ML estimates for possibly hypothetical materials:

ML-HSE06 + SOC run on Ga0.875Al0.125P/Ga0.75Al0.25As heterojunction, (001) orientation, at the in-plane lattice constant of GaAs0.75P0.25 (remark: this method failed a lab check) finished: hole barrier from the first layer into the second = -0.33 eV
ML-HSE06 + SOC run on In0.1875Al0.125Ga0.6875As0.4375P0.5625/Ga0.625Al0.375Sb heterojunction, (001) orientation, at the in-plane lattice constant of InP (remark: this method failed a lab check) finished: hole barrier from the first layer into the second = -0.77 eV
ML-HSE06 + SOC run on Ga0.8125In0.1875Sb/InSb0.1875As0.8125 heterojunction, (001) orientation, at the in-plane lattice constant of InAs (remark: this method failed a lab check) finished: hole barrier from the first layer into the second = 0.45 eV
ML-HSE06 + SOC run on InAs/In0.25Al0.375Ga0.375As0.25Sb0.75 heterojunction, (001) orientation, at the in-plane lattice constant of AlAs0.75Sb0.25 (remark: this method failed a lab check) finished: hole barrier from the first layer into the second = -0.47 eV
ML-HSE06 + SOC run on InP0.5625Sb0.4375/In0.1875Al0.8125Sb on InP(001) (remark: this method failed a lab check) finished: hole barrier from the first layer into the second = -0.15 eV
ML-HSE06 + SOC run on Al0.375Ga0.625P/Al0.9375Ga0.0625P on GaAs(001) (remark: this method failed a lab check) finished: hole barrier from the first layer into the second = 0.35 eV
ML-HSE06 + SOC run on In0.3125Al0.4375Ga0.25N/In0.0625Al0.0625Ga0.875N heterojunction, (0001) orientation, at the in-plane lattice constant of GaN (remark: this method failed a lab check) finished: hole barrier from the first layer into the second = 0.07 eV
ML-HSE06 + SOC run on Ge0.28125Si0.71875/Ge0.5Si0.5 heterojunction, (001) orientation, at the in-plane lattice constant of Si0.25Ge0.75 (remark: this method failed a lab check) finished: hole barrier from the first layer into the second = -0.10 eV
ML-HSE06 + SOC run on InP0.3125As0.6875/Ga0.3125Al0.6875Sb heterojunction, (001) orientation, at the in-plane lattice constant of GaSb (remark: this method failed a lab check) finished: hole barrier from the first layer into the second = -0.38 eV
ML-HSE06 + SOC run on GaP0.1875As0.8125/Al0.3125In0.6875P heterojunction, (001) orientation, at the in-plane lattice constant of InP (remark: this method failed a lab check) finished: hole barrier from the first layer into the second = 0.64 eV
ML-HSE06 + SOC run on In0.1875Al0.3125Ga0.5As/Zn0.4375Cd0.5625S on Al0.3125Ga0.6875As(001) (remark: this method failed a lab check) finished: hole barrier from the first layer into the second = 1.41 eV
ML-HSE06 + SOC run on GaSb0.5As0.5/InP0.6875As0.3125 heterojunction, (001) orientation, at the in-plane lattice constant of InP (remark: this method failed a lab check) finished: hole barrier from the first layer into the second = 0.60 eV
ML-HSE06 + SOC run on ZnTe0.8125S0.1875/MgS heterojunction, (001) orientation, at the in-plane lattice constant of InP (remark: this method failed a lab check) finished: hole barrier from the first layer into the second = 2.23 eV
ML-HSE06 + SOC run on Al0.625Ga0.375As0.8125P0.1875/GaAs on In0.25Ga0.75As(110) (remark: this method failed a lab check) finished: hole barrier from the first layer into the second = -0.40 eV
ML-HSE06 + SOC run on Cd0.6875Hg0.3125Se/Hg0.1875Zn0.8125Se0.0625Te0.9375 heterojunction, (001) orientation, at the in-plane lattice constant of GaSb (remark: this method failed a lab check) finished: hole barrier from the first layer into the second = -0.62 eV
ML-HSE06 + SOC run on MgS/Al0.875Ga0.125As0.125P0.875 heterojunction, (001) orientation, at the in-plane lattice constant of GaAs (remark: this method failed a lab check) finished: hole barrier from the first layer into the second = -1.92 eV
ML-HSE06 + SOC run on MgTe0.5625S0.4375/AlSb0.625As0.375 heterojunction, (001) orientation, at the in-plane lattice constant of In0.7Al0.3As (remark: this method failed a lab check) finished: hole barrier from the first layer into the second = -1.15 eV
ML-HSE06 + SOC run on In0.75Al0.1875Ga0.0625As/Ga0.125Al0.875Sb heterojunction, (001) orientation, at the in-plane lattice constant of GaSb (remark: this method failed a lab check) finished: hole barrier from the first layer into the second = -0.27 eV
ML-HSE06 + SOC run on In0.375Ga0.625As0.9375Sb0.0625/AlP0.75As0.25 heterojunction, (001) orientation, at the in-plane lattice constant of AlP (remark: this method failed a lab check) finished: hole barrier from the first layer into the second = 1.37 eV
ML-HSE06 + SOC run on Al0.625Ga0.375P/Cd0.4375Mg0.5625S on InP(001) (remark: this method failed a lab check) finished: hole barrier from the first layer into the second = 1.43 eV
ML-HSE06 + SOC run on InP/Al0.6875Ga0.3125As0.9375P0.0625 heterojunction, (001) orientation, at the in-plane lattice constant of GaAs (remark: this method failed a lab check) finished: hole barrier from the first layer into the second = 0.10 eV
ML-HSE06 + SOC run on Si/Sn0.03125Ge0.96875 heterojunction, (001) orientation, at the in-plane lattice constant of Si0.6875Ge0.3125 (remark: this method failed a lab check) finished: hole barrier from the first layer into the second = -0.97 eV
ML-HSE06 + SOC run on In0.5Al0.5As0.375P0.625/ZnS0.625Se0.375 on GaAs(001) (remark: this method failed a lab check) finished: hole barrier from the first layer into the second = 0.68 eV
ML-HSE06 + SOC run on AlP/Al0.25In0.75As heterojunction, (001) orientation, at the in-plane lattice constant of In0.25Ga0.75As (remark: this method failed a lab check) finished: hole barrier from the first layer into the second = -0.79 eV
ML-HSE06 + SOC run on AlN/Al0.75In0.25N heterojunction, (0001) orientation, at the in-plane lattice constant of Al0.9375Ga0.0625N (remark: this method failed a lab check) finished: hole barrier from the first layer into the second = -0.64 eV
ML-HSE06 + SOC run on InSb0.125As0.875/Ga0.8125Al0.1875As heterojunction, (110) orientation, at the in-plane lattice constant of GaAs (remark: this method failed a lab check) finished: hole barrier from the first layer into the second = 0.74 eV
ML-HSE06 + SOC run on Al0.3125Ga0.6875As0.4375P0.5625/In0.125Ga0.875As0.25P0.75 heterojunction, (001) orientation, at the in-plane lattice constant of Al0.375Ga0.625P (remark: this method failed a lab check) finished: hole barrier from the first layer into the second = -0.12 eV
ML-HSE06 + SOC run on GaP0.625As0.375/In0.5625Al0.25Ga0.1875As0.1875P0.8125 heterojunction, (110) orientation, at the in-plane lattice constant of Ge (remark: this method failed a lab check) finished: hole barrier from the first layer into the second = 0.20 eV
ML-HSE06 + SOC run on In0.625Ga0.375As/GaAs0.5Sb0.5 on InP(001) (remark: this method failed a lab check) finished: hole barrier from the first layer into the second = -0.34 eV
ML-HSE06 + SOC run on Zn0.0625Cd0.9375S0.0625Te0.9375/Hg0.125Cd0.875Te on MgTe(001) (remark: this method failed a lab check) finished: hole barrier from the first layer into the second = -0.12 eV
ML-HSE06 + SOC run on Ga0.75Si0.25/Sn0.03125Si0.96875 heterojunction, (001) orientation, at the in-plane lattice constant of Si0.5Ge0.5 (remark: this method failed a lab check) finished: hole barrier from the first layer into the second = 0.39 eV
ML-HSE06 + SOC run on Ga0.4375Al0.5625N/Zn0.9375Mg0.0625O heterojunction, (0001) orientation, at the in-plane lattice constant of ZnO (remark: this method failed a lab check) finished: hole barrier from the first layer into the second = -0.24 eV